Output of a DFT surrogate for known or invented materials

At the ML-r2SCAN level, As2CaCd2 in No. 164 shows a ΘD from the first moment of the phonon DOS of 242 K. At the ML-r2SCAN level, Fe3Lu2O7 in No. 194 shows a P(EF) of -55 %. According to ML-r2SCAN, CoRuZn2 in No. 123 has a second-order elastic constant C66 of 100 GPa. According to ML-r2SCAN+U, MgPt2Te8Zn in No. 69 has a zero-point vibrational energy (ZPVE) of 22 meV per atom.